Ba2Sr3Pb5O15 (Pc), Sr vacancy migration, ion charge: 2, path: the easiest; ML-r²SCAN on a learned potential's paths; migration barrier: 2.5 eV
La2Re6S11 (R-3c); ML-r2SCAN; hole effective mass: 1.3 m0
Li14Mn2O9 (P-3), Li vacancy migration, ion charge: 1, path: the easiest; ML-HSE06 on a learned potential's paths; migration barrier: 0.6 eV
InAlP (In fraction 0.8125)/InAlAs (In fraction 0.25) grown on GaAs(001); ML-HSE06 + spin-orbit coupling (remark: this method failed a lab check); conduction band lineup (In0.25Al0.75As measured from In0.8125Al0.1875P): 0.1 eV
K0.5Na0.5NbO3/KTa0.5Sb0.5O3 grown on BaSnO3(001); an ML model of a dielectric-dependent hybrid + spin-orbit coupling (remark: this method failed a lab check); conduction band lineup (KTa0.5Sb0.5O3 measured from K0.5Na0.5NbO3): 1.1 eV
CrMoF6 (R-3); ML-r²SCAN+U+rVV10; bulk modulus B0: 42 GPa
TlB(SeO4)2 (C2/m); ML-r2SCAN; average electron effective mass: 0.9 m0
K3NbSe4 (Pnma), Sr on K's site; ML-r²SCAN+rVV10 with HSE06 band edges (remark: further charges may be stable); ε(0/+) − Ev: 2.1 eV
amorphous Pb40Zr36Ta24 oxide; ML-r²SCAN+rVV10 (remark: a learned potential made the glass); energy of formation: -2.8 eV atom⁻¹
YGa4Ir2Au4 (P3m1), (21-31) surface; ML-RPBE; adsorption energy of atomic hydrogen at the GGA-RPBE level: -0.4 eV
TiVPt2 (P4/mmm); ML-r2SCAN; ωp: 3.9 eV
Sc5AuPd6 (Immm); ML-r2SCAN; estimated Eg: 0.0 eV
PbMgCuO4 (Imma); ML-r²SCAN+U; average electron effective mass: 0.4 m0
PtZr3O8 (P1), O migration by the vacancy mechanism, charge: -2, path: the easiest; ML-r²SCAN on a learned potential's paths; migration barrier: 1.0 eV
BaSn2O5 (R-3m); ML-r2SCAN (remark: without LO-TO splitting); highest optical phonon frequency at Γ: 714 cm-1
K2TeF6 (Fm-3m); ML-r²SCAN+rVV10; E_form: -2.6 eV atom⁻¹
Ba2GdTaO6 (Fm-3m), Ba-site Pr; ML-DD-RSH-CAM (remark: further charges may be stable; 4f levels left out); ε(0/+) − Ev: 5.7 eV
Pb(111)/Sr-terminated orthorhombic perovskite-structured SrHfO3(010); ML-r²SCAN+rVV10 with HSE06 band edges; Schottky barrier to the conduction band: 2.8 eV
Sr7TlHgAu7Br9F (P1); ML-r²SCAN+rVV10; E_form: -1.6 eV atom⁻¹
AlAg2B5PClO13 (Pnn2); ML-r2SCAN; E_form: -2.1 eV atom⁻¹
BaAlSi (P63/mmc); ML-PBEsol; bulk resistivity at room temperature: 76 uOhm cm
ZnTiO3 (Pmma), one zinc and one titanium atom with their lattice sites swapped, charge: 0; ML-r²SCAN+rVV10; formation energy of a close antisite pair: 0.9 eV
SnBrCl2 (Amm2); ML-r²SCAN+U+rVV10; E_form: -0.9 eV atom⁻¹
PbHf0.25Ti0.75O3/NaTa0.5Sb0.5O3 on AgNbO3(001); an ML model of a dielectric-dependent hybrid + spin-orbit coupling (remark: this method failed a lab check); valence band lineup (PbHf0.25Ti0.75O3 measured from NaTa0.5Sb0.5O3): 1.6 eV
InAsP (P fraction 0.875)/In0.125Al0.125Ga0.75Sb grown on InAs(001); ML-HSE06 + spin-orbit coupling (remark: this method failed a lab check); valence band lineup (InAs0.125P0.875 measured from In0.125Al0.125Ga0.75Sb): -0.8 eV
Ti7V9N18 (P63/mmc); ML-r2SCAN; modulus of rigidity: 211 GPa
Rb4SrCl6 (R-3c), Cl and Sr on each other's sites, charge: 0; ML-r²SCAN+rVV10; formation energy of a close antisite pair: 4.9 eV
Ra2TeS (R-3m); ML-r²SCAN+rVV10; hole effective mass: 1.0 m0
a-As42Te58; ML-r²SCAN+rVV10 (remark: a learned potential made the glass); modulus of elasticity: 20 GPa
TaB2(10-11) deposited on FeF2(101); ML-r²SCAN+rVV10 with HSE06 band edges (remark: this method failed a lab check); Schottky barrier to the conduction band: 2.2 eV
Si2SbPCl2 (P3); ML-r2SCAN; bulk modulus B0: 13 GPa
MgAu(110) grown on ScNiSb(110); ML-r²SCAN+rVV10 (remark: this method failed a lab check); work of separation: 2.0 J/m²